Neural-network predictions for real and hypothetical materials (not simulated directly):

According to ML-r²SCAN with HSE06's shift, glassy Zr0.64B0.21Nb0.15O1.384N0.39 (remark: a learned potential made the glass; this method failed a lab check) has an estimated Tauc gap of 3.5 eV. According to ML-r²SCAN with HSE06's shift, glassy (SnO2)0.7(GeO2)0.22(WO3)0.08 (remark: a learned potential made the glass; this method failed a lab check) has an estimated Tauc gap of 2.9 eV. At the ML-r²SCAN with HSE06's shift level, amorphous Hf35Co31Zr17Al17 oxide (remark: a learned potential made the glass; this method failed a lab check) shows an estimated Tauc gap of 4.4 eV. At the ML-r²SCAN with HSE06's shift level, glassy As35Te13Se52 (remark: a learned potential made the glass; this method failed a lab check) shows an estimated Tauc gap of 1.3 eV. According to ML-r²SCAN with HSE06's shift, amorphous Hf45Al40Na9La6 oxide (remark: a learned potential made the glass; this method failed a lab check) has an estimated Tauc gap of 5.8 eV. At the ML-r²SCAN with HSE06's shift level, amorphous B58Si28Y14 oxide (remark: a learned potential made the glass; this method failed a lab check) shows an estimated Tauc gap of 6.9 eV. According to ML-r²SCAN with HSE06's shift, glassy (SiO2)0.601(La2O3)0.294(Sc2O3)0.105 (remark: a learned potential made the glass; this method failed a lab check) has an estimated Tauc gap of 6.1 eV. According to ML-r²SCAN with HSE06's shift, glassy (ZnO)0.461(Al2O3)0.212(TiO2)0.327 (remark: a learned potential made the glass; this method failed a lab check) has an estimated Tauc gap of 4.3 eV. According to ML-r²SCAN with HSE06's shift, glassy (ZnO)0.84(SiO2)0.16 (remark: a learned potential made the glass; this method failed a lab check) has an estimated Tauc gap of 2.7 eV. According to ML-r²SCAN with HSE06's shift, glassy Si0.72B0.28O1.111N0.499 (remark: a learned potential made the glass; this method failed a lab check) has an estimated Tauc gap of 5.5 eV. At the ML-r²SCAN with HSE06's shift level, glassy Al0.9Si0.1O0.743N0.538 (remark: a learned potential made the glass; this method failed a lab check) shows an estimated Tauc gap of 4.5 eV. At the ML-r²SCAN with HSE06's shift level, glassy (Nb2O5)0.708(SiO2)0.23(Ta2O5)0.062 (remark: a learned potential made the glass; this method failed a lab check) shows an estimated Tauc gap of 4.2 eV.